Calculated results with some random noise added

The H_i-N_i complex in baddeleyite-type HfO2 was studied in approximate HSE06 (remark: H_i–N_i(-2) can rearrange into a lower defect; the host may rearrange around H_i–N_i(-2); H_i–N_i can rearrange into a lower defect), where its energy of the 0/-2 transition above the valence band top equals 3.41 eV.
O occupying one N site as a nearest neighbour of a single Ca atom replacing Al in wurtzite AlN (space group P63mc) was studied in approximate HSE06 (remark: at or just beyond a band edge in HSE06), where its 0/-2 charge-state transition energy above the VBM equals 5.88 eV.